Mg16Re5Tc15W12 (Amm2), (100) surface by ML-DFT (r2SCAN) => surface energy 1.3 J m-2
Hf5GeGa2 (I4/mcm), (114) surface by ML-DFT (r2SCAN) => surface energy 2.0 J m-2
CaMg8Hg8Zn15O32 (P-4) by ML-HSEsol => predicted band gap 1.8 eV
BaPt2Se3(100) slab (No. 92), from the bulk band edges by ML-DFT (r2SCAN) => VBM depth below vacuum 4.5 eV
InAs/InGaAs (50% In) heterojunction, pseudomorphic on In0.25Ga0.75As(001) by ML-HSE06 with spin–orbit coupling (remark: this method failed a lab check) => electron barrier from InAs into In0.5Ga0.5As 0.2 eV
K3ScU2O9 (P-3m1) by ML-DFT (r2SCAN) => ΔHf -3.1 eV per atom
4H-SiC with an a-Ge0.6Be0.4O1.6 overlayer by ML-r2SCAN with hybrid band edges (remark: a learned potential made the glass; this method failed a lab check) => conduction-band offset ΔEc (Ge0.6Be0.4O1.6 minus 4H-SiC) 0.4 eV
PtS2 monolayer supported on Au(100) by ML-r2SCAN+rVV10 with HSE06 band edges (remark: this method failed a lab check) => n-type SBH 0.9 eV
Gd3Si5/SiGe(001) by ML-r2SCAN with HSE06 band edges (remark: this method failed a lab check; 4f levels left out) => n-type SBH 0.4 eV
glassy Nb2O5-Ga2O3-SiO2 (molar ratio 67.6:17.6:14.8) by ML-DFT (r2SCAN) (remark: a learned potential made the glass) => static k value 17
glassy Al0.54Si0.46O0.96N0.52 by ML-DFT (r2SCAN) (remark: a learned potential made the glass) => predicted bandgap energy with band tails included 3.4 eV
Th2USbH4O4 (I-4) by ML-r2SCAN+rVV10 => predicted band gap 0.2 eV
Th2Mn3Se3S4 (No. 2) by ML-r2SCAN and r2SCAN+rVV10 => static relative permittivity 20
GeSi2As (No. 164) by ML-GW (G0W0 from r2SCAN) => predicted band gap 1.0 eV
Ca8Ag2Bi (No. 132) by ML-DFT (PBEsol) => ΔHf -0.3 eV per atom
In0.4375Al0.3125Ga0.25As/HgCdTe (12.5% Hg) heterojunction, pseudomorphic on InP(110) by ML-HSE06 with spin–orbit coupling (remark: this method failed a lab check) => electron barrier from In0.4375Al0.3125Ga0.25As into Hg0.125Cd0.875Te 0.2 eV
amorphous Pb46N23Ta19W12 oxide by ML-r2SCAN+rVV10 (remark: a learned potential made the glass) => mass density ρm 7.2 g cm⁻³
ZnNiMnO4(301) slab (No. 74), from the bulk band edges by ML-r2SCAN+U => VBM depth below vacuum 5.9 eV
Cs4Mg3H10 (No. 64), barium-on-cesium substitution by ML-hybrid DFT (HSE06) (remark: further charges may be stable) => charge-state transition level (+/0) referenced to the VBM 3.9 eV
Ni2InGaTe4 (I-4), Si on Ga's site, in the growth that favours it most by ML-r2SCAN+rVV10 with HSE06 band edges (remark: further charges may be stable) => midgap formation energy 0.6 eV
P63/mmc C(0001) on P63/mmc YCuO2(11-22) by ML-r2SCAN+rVV10 (remark: this method failed a lab check) => work of separation 0.4 J m-2
Ca4Sn3B2F26 (R32) by ML-DFT (r2SCAN) => shear modulus 15 GPa
BiOCl monolayer supported on TiN(100) by ML-r2SCAN+rVV10 with HSE06 band edges (remark: this method failed a lab check) => n-type SBH -0.6 eV
SrZn7Pd2Au5 (P1) by ML-DFT (r2SCAN) => ΔHf -0.4 eV per atom
Tl4HgF4(110) slab (No. 87), from the bulk band edges by ML-hybrid DFT (HSE06) => VBM depth below vacuum 5.3 eV
Pd(001)/Zr-terminated 211 MAX-structured Zr2SnC(0001) by ML-r2SCAN+rVV10 (remark: this method failed a lab check) => work of separation 5.5 J m-2
Bi(0001)/BN(0001) (layered boron nitride type) by ML-r2SCAN+rVV10 (remark: this method failed a lab check) => work of separation 0.3 J m-2
VCrAlC (P-3m1) by ML-DFT (r2SCAN) => ΔHf -0.3 eV per atom
Ir(001)/β-YF3-structured YF3(001) by ML-r2SCAN+rVV10 (remark: this method failed a lab check) => work of separation 0.8 J m-2
Co20Mn3O6 (No. 225), one manganese and one cobalt atom with their lattice sites swapped, charge: 0 by ML-DFT (r2SCAN) => formation energy of a close antisite pair 0.2 eV
K2CsSbCl6 (No. 146) by ML-r2SCAN+rVV10 => ΔHf -1.8 eV per atom
glassy SiO2-SrO (molar ratio 96:4) by ML-r2SCAN+rVV10 (remark: a learned potential made the glass) => Young's modulus 68 GPa